Estimates, from a fitted model

For each compound: ML-estimated lattice constant c [Å]; ML-estimated coefficient of linear thermal expansion [10⁻⁶ K⁻¹]; ML-estimated total thermal conductivity [W/(m K)]; ML-estimated microhardness [GPa]
Ba2MnSi2S6O (P-421m) = 6.21 10.7 1.17 2.57
EuIrOSb (P4/nmm) = 11.34 12.1 5.3 4.83
Sb1.843As0.057Ta6Se6 (P63/m) = 4.797 9.8 1.87 4.73
NaNb14O2 (R-3) = 8.62 8.5 12.1 5.5
Ti3Sn0.57Ga0.43Rh2 (P63/mmc) = 8.74 10.5 5.2 7.6
GeN3 (R-3m) = 11.55 10.7 22.1 10.0
BeKP (P4/nmm) = 7.94 19.1 10.8 3.94
C2Cl6MgNa6S2 (R-3) = 11.34 31.9 1.03 0.95